{"formula": "TiSe2/monolayer WSi2N4 junction", "xc": "ML-r²SCAN+rVV10", "work of adhesion W_adh for rigid separation [J/m^2]": 0.29}
{"formula": "CdSnP2", "sg": "I-42d", "case": "(1 1 0) surface plane", "xc": "ML-r2SCAN", "E_vac − E_VBM [eV]": 5.48}